{"formula": "Si5O25P6", "sg": "R-3, No. 148", "case": "interstitial H (H(i)), growth conditions giving the lowest defect formation energy", "xc": "ML-r²SCAN with HSE06 band edges", "remark": "further charges may be stable", "E_form (EF at midgap) [eV]": 1.8}
{"formula": "LuPO4", "sg": "I4_1/amd, No. 141", "case": "F incorporated on the O sublattice (FO), growth conditions giving the lowest defect formation energy", "xc": "ML-r²SCAN with HSE06 band edges", "remark": "further charges may be stable", "E_form (EF at midgap) [eV]": 1.5}
{"formula": "Mg2SrAs2", "sg": "P-3m1, No. 164", "case": "As-site vacancy (VAs), growth conditions giving the lowest defect formation energy", "xc": "ML-r²SCAN with HSE06 band edges", "remark": "further charges may be stable", "E_form (EF at midgap) [eV]": 1.0}
{"formula": "InGeTe3", "sg": "R-3, No. 148", "case": "I incorporated on the Te sublattice (ITe), growth conditions giving the lowest defect formation energy", "xc": "ML-r²SCAN+rVV10 with HSE06 band edges", "remark": "further charges may be stable", "E_form (EF at midgap) [eV]": 0.8}
{"formula": "TiSnO3", "sg": "P21/m", "case": "N on O's site, in the growth that favours it most", "xc": "ML-r²SCAN+rVV10 with HSE06 band edges", "remark": "further charges may be stable", "E_form (EF at midgap) [eV]": 1.4}
{"formula": "Mg2SiO4", "sg": "R-3, No. 148", "case": "Co incorporated on the Si sublattice (CoSi)", "xc": "an ML model of the study of a defect (r²SCAN, against HSE06's band edges)", "remark": "further charges may be stable", "mid-gap defect formation energy in the most favourable chemical-potential limit [eV]": 1.9}
{"formula": "AgGeSbO5", "sg": "C2/c", "case": "Si on Sb's site, in the growth that favours it most", "xc": "ML-r²SCAN with HSE06 band edges", "remark": "further charges may be stable", "E_form (EF at midgap) [eV]": 2.3}
{"formula": "AlCaSiO4F", "sg": "C2/c, No. 15", "case": "Cu incorporated on the Al sublattice (CuAl), growth conditions giving the lowest defect formation energy", "xc": "ML-r²SCAN with HSE06 band edges", "remark": "further charges may be stable", "E_form (EF at midgap) [eV]": 0.5}
{"formula": "ZrSn3O8", "sg": "Immm", "case": "interstitial Mg", "xc": "an ML model of the study of a defect (r²SCAN, against HSE06's band edges, with one trapped carrier's self-interaction removed)", "remark": "further charges may be stable", "mid-gap defect formation energy in the most favourable chemical-potential limit [eV]": -0.4}
{"formula": "gamma-Sr2GeSe4", "case": "native Sr interstitial (Sr(i)), growth conditions giving the lowest defect formation energy", "xc": "ML-r²SCAN+rVV10 with HSE06 band edges", "remark": "further charges may be stable", "E_form (EF at midgap) [eV]": 1.8}
{"formula": "BaZrS3", "sg": "Pnma", "case": "interstitial H", "xc": "an ML model of the study of a defect (r²SCAN, against HSE06's band edges)", "remark": "further charges may be stable", "mid-gap defect formation energy in the most favourable chemical-potential limit [eV]": 0.6}
{"formula": "CuYOSe", "sg": "P4/nmm, No. 129", "case": "Mg incorporated on the Y sublattice (MgY), growth conditions giving the lowest defect formation energy", "xc": "ML-r²SCAN with HSE06 band edges", "remark": "further charges may be stable", "E_form (EF at midgap) [eV]": 0.2}